Mn2Nb2TlGaO12 (space group P2_1/c, No. 14) / ML-HSE06 hybrid DFT / estimated energy band gap 2.6 eV